Machine-learned estimates follow: all values approximate what the named method would give, and none is a calculation or measurement. Some random noise has been added.

[ML-predicted HSE06] The pairing energy (isolated neutral defects minus neutral pair, positive if bound) for bulk 2H-WS2 containing one S atom in an interstitial position and substitutional As on the W site as nearest neighbours is 0.55 eV.
If ML-predicted HSE06 is used for a pair of adjacent defects in wurtzite AlN comprising a single Fe interstitial and Nb substituting for Al, the resulting neutral-state binding energy is 0.6 eV.
Density functional theory with ML-predicted HSE06 puts the pair stabilization energy (energy saved by combining two neutral defects into a neutral complex) for a defect pair in zinc-blende ZnS with the Cl_S substitutional defect next to the Cl-on-S substitution at 0.7 eV.
Checked the ML-predicted HSE06 defect-pair binding energy (all species neutral, positive for attraction) for the nearest-neighbour configuration of an interstitial H atom and a single N interstitial in Si2N2O (Cmc21) and got 4.2 eV.
ML-predicted HSE06 predicts the neutral binding energy (referenced to the two isolated neutral defects, positive if pairing is favoured) for the Sb_F substitutional defect and the Ti interstitial side by side in fluorite CaF2 to be 4.8 eV.
For the binding energy for a pair of adjacent defects in MoS2 (P63/mmc) comprising Br on the S sublattice and the H interstitial (remark: all defects neutral), the ML-predicted HSE06 value is about 0.7 eV.
In the case of a single H interstitial directly beside the S_P substitutional defect in zinc-blende InP, the pair binding energy (energy of the isolated neutral defects minus that of the neutral pair) from ML-predicted HSE06 is 0.4 eV.
Evaluating the complex binding energy (sum of the two neutral formation energies minus that of the neutral pair) for the Ca_Cu substitutional defect as a nearest neighbour of the Ni_Cu substitutional defect in Cu2O with ML-predicted HSE06 gives 0.9 eV.
For a defect pair in SnO2 (P42/mnm) with N at a site normally held by O next to the B_i defect, ML-predicted HSE06 gives the defect-pair binding energy (all species neutral, positive for attraction) as 3.2 eV.
Checked the ML-predicted HSE06 neutral-pair binding energy for the Pt interstitial and the Sr monovacancy in adjacent positions in the tetragonal SrTiO3 lattice and got about 4.1 eV.
For WSe2 (P63/mmc) with Ru at an interstitial site sitting right next to a single Cl interstitial (remark: all defects neutral), ML-predicted HSE06 gives the defect-pair binding energy as 1.1 eV.
If you need the defect-defect binding energy for a substitutional Pt atom paired with the Ni_C substitutional defect at nearest-neighbour distance in C (Fd-3m) (remark: all defects neutral), ML-predicted HSE06 gives about 2.6 eV.
